Surrogate-model predictions

a film of gallium (010) on Ga-terminated Ti₂GaC (0001) was studied in estimated r2SCAN+rVV10 (remark: this method has passed no lab check, and failed one on pairs that react), where its W_sep equals 2.1 J/m².

Within estimated r2SCAN+rVV10, AlInAs₂ (001) [zincblende (100)]/indium arsenide (110) is found to have a W_sep of 0.6 J/m².

Im-3m Fe(100) on Fd-3m LuIr2(100) was studied in estimated r2SCAN+rVV10, where its W_sep equals 3.5 J/m².

I41/amd Sn(100) on R-3c Zr3O(10-11) was studied in estimated r2SCAN+rVV10, where its W_sep equals 2.5 J/m².